Estimates, from a fitted model

Columns: ML-estimated resistivity ρ [μΩ cm]; ML-estimated formation enthalpy [eV/atom]; ML-estimated bulk modulus [gigapascals]; ML-estimated atomic volume Ω [Å³ per atom]; ML-estimated melting point [K]
Ti6As5: 228 -0.99 124 16.61 1970
PtIn: 18.2 -0.55 138 19.33 1519
Yb<sub>2</sub>Pt<sub>2</sub>In: 31.9 -1.00 103 21.2 1629
Pr<sub>3</sub>MgBi<sub>5</sub>: 112 -0.87 59 29.5 1399
BPd: 25.3 -0.20 209 10.32 1525
Fe<sub>0.01</sub>Pr<sub>0.99</sub>Co<sub>1.8</sub>Bi<sub>2</sub>: 112 -0.37 77 21.7 1293
YAs<sub>3</sub>B: 94 -0.62 81 18.61 1348
LaNi<sub>2</sub>B<sub>2</sub>: 58 -0.48 128 13.54 1645
Ag<sub>4</sub>Al: 7.1 -0.06 103 16.61 1022
Zr0.95Nb0.05FeSi: 167 -0.76 165 15.07 2056
TiSe0.1Te1.9: 201 -0.80 30.3 26.3 1386
cubic ordered Zr<sub>0.75</sub>Ti<sub>0.25</sub> (Pm-3m): 53 -0.03 88 21.9 1682